| crystal | method | remark | result |
|---|---|---|---|
| ScRh3 on AlGaN2(000-1) | ML-r2SCAN with HSE06 band edges | this method failed a lab check | electron Schottky barrier 0.96 eV |
| amorphous Sb70La20Ta10 oxide | ML-r2SCAN with HSE06's shift | a learned potential made the glass; this method failed a lab check | estimated optical gap E_opt from Tauc extrapolation 3.62 eV |